ML estimates for real and hypothetical materials (not calculations)

Q: What does ML-r²SCAN give for CrTa on amorphous SiO2 (remark: a learned potential made the glass; this method failed a lab check)?
A: The WF_eff is 4.02 eV.

Task: estimate the ML-r²SCAN result for a-Al2O3 with a crystalline Ni3W overlayer, with 4.5 interfacial O atoms per nm² (remark: a learned potential made the glass; this method failed a lab check).
Answer: WF_eff 5.02 eV